1. C₁₈H₂₆N₄O₁₀Re₂ [P1̄, #2]: ML-r2SCAN+rVV10 splitting of the top two valence bands 0.015 eV
2. K₂PbMg₃O₆ [C2/m, #12]: ML-r²SCAN splitting of the top two valence bands 0.013 eV
3. Na₃Tl(BO₃)₂ [P1̄, #2]: ML-r²SCAN splitting of the top two valence bands 0.048 eV
4. Mg(OH₃)₂Se₄ [C2/c, #15]: ML-r2SCAN+rVV10 splitting of the top two valence bands 0.040 eV
5. MgB₂S₄ [R3̄m, #166]: ML-r²SCAN splitting of the top two valence bands 0.008 eV
6. C₁₁H₁₃BrO₃ [C2, #5]: ML-r2SCAN+rVV10 splitting of the top two valence bands 0.012 eV
7. SrGa2Te4 [P6322]: ML-r²SCAN splitting of the top two valence bands 0.003 eV
8. Sr₄MgAu₂O₈ [I4/mmm, #139]: ML-r²SCAN splitting of the top two valence bands 0.073 eV
9. K₃DySi₂O₇ [P6₃/mcm, #193]: ML-r²SCAN splitting of the top two valence bands 0.003 eV
10. K₄IrCuSn₉ [I4mm, #107]: ML-r2SCAN+rVV10 splitting of the top two valence bands 0.050 eV
11. GeSSe [P-4]: ML-r²SCAN splitting of the top two valence bands 0.218 eV
12. Tl₅H₃BrN₂O₂ [P2₁/c, #14]: ML-r2SCAN+rVV10 splitting of the top two valence bands 0.016 eV
13. C₁₃H₁₀IMo₃O₃ [P1̄, #2]: ML-r2SCAN+rVV10 splitting of the top two valence bands 0.140 eV
14. RbNaHfCl₆ [P1̄, #2]: ML-r2SCAN+rVV10 splitting of the top two valence bands 0.001 eV
15. BiRhTeO₆ [P3̄1c, #163]: ML-r²SCAN splitting of the top two valence bands 0.056 eV
16. Rb₂MoS₄ (dirubidium tetrathiomolybdate) [P3₁21, #152]: ML-r2SCAN+rVV10 splitting of the top two valence bands 0.005 eV